Predictions of a model fitted to DFT (not simulated directly).

Formula, Space group, Theory, Estimated band gap [eV]
O2Ti3, R-3m, ML-r²SCAN+rVV10, 0.0